RaGe$_4$O$_9$ in Pna2$_1$, orthorhombic
functional: ML-r²SCAN+rVV10 and r²SCAN
largest shear d: 2.03 pC/N

Ba$_3$Sr$_3$Cd$_4$Sb$_6$P$_2$ in Cmc2$_1$, orthorhombic
functional: ML-r²SCAN+rVV10 and r²SCAN
largest shear d: 6.5 pC/N